# ML estimates for possibly hypothetical materials (not simulated directly)

We ran ML-DFT-r2SCAN on Ag8Al3Sn3Y2 (Fmmm) and found that its bulk modulus is 87 GPa.
When V_Sn^× in S5Sn2Sr (Pccn) (Sn-rich conditions) is calculated with ML-r2SCAN+rVV10, the formation energy is 3.09 eV.
We ran an ML model of the study of a defect (r2SCAN+rVV10, against HSE06's band edges) on Ag_Zn in Cd3Te4Zn (I-42m) (remark: further charges may be stable) and found that its defect's formation energy in mid-gap, under the growth that favours it is 0.15 eV.
We ran an ML model of a dielectric-dependent hybrid with spin–orbit coupling on a LaAl0.5Y0.5O3/SrZrO3 heterostructure grown on BaHf0.25Ti0.75O3(001) (remark: this method failed a lab check) and found that its electron barrier from the first layer into the second is -1.25 eV.
When amorphous Al61Zr30Mo6Y3 oxynitride with 46% N is calculated with ML-r2SCAN+rVV10 (remark: a learned potential made the glass), the formation energy is -2.40 eV/atom.
When Ni_Al in alpha-Al2O4Sr (under the most favorable growth conditions for the defect) is calculated with ML-r2SCAN with HSE06 band edges (remark: further charges may be stable), the formation energy with Fermi level in mid gap is 1.19 eV.
We ran ML-DFT-r2SCAN on F-terminated diamond (111) contacted by ReSi and found that its interface energy is -3.60 J/m².
When RbNaNb2O6 (R3) is calculated with ML-DFT-HSE06, the estimated band gap is 4.29 eV.
When FeNaO2 (101) (P2_1/c) is calculated with ML-r2SCAN+U+rVV10, the surface energy is 0.93 J/m².
When Pd3Sb (Pm-3m) is calculated with ML-r2SCAN, quasi-harmonic to first order, the mean linear thermal expansion at 300 K by r2SCAN is 16.7 10⁻⁶/K.
When GeSb2Zn (I-42d) (temperature: 300) is calculated with ML-r2SCAN+rVV10, the mean lattice thermal conductivity with one isotope of each element at 300 K by the Boltzmann equation in r2SCAN is 17.8 W/(m K).
When the lithium–mercury anti-site defect pair in GaHg2LiMg2Te6 (P-1) (charge: 0) is calculated with ML-r2SCAN+rVV10, the energy to exchange two nearby atoms is 0.24 eV.